At the ML-r2SCAN+U level, LaO5Ti2 [Pbam, No. 55] shows an estimated band gap of 0.65 eV.

At the ML-r2SCAN meta-GGA level, Ac6AlFeS12 [P-6] shows a hole mass of 3.7 m_e.

At the ML-r2SCAN meta-GGA level, ordered Cd0.5Zn0.5O2C2N2 [I-4, No. 82] shows a bulk modulus of 14.2 GPa.

According to ML-r2SCAN+rVV10, H30N2O2Se38 [P-1, No. 2] has a mean electron effective mass of 1.86 m_e.